Q: What does ML-r2SCAN give for cubic CuHf2S4 (Fd-3m, cubic)?
A: The R(633 nm) is 28.7 %.